According to ML-r²SCAN, the neutral Pt vacancy in ZnPt [#123] (Pt-rich chemical potentials) has an unrelaxed defect formation energy of 1.89 eV.

At the ML-r²SCAN level, KHSeO$_{4}$ [#19] shows a largest frequency gap in the phonon band structure of 1503 cm⁻¹.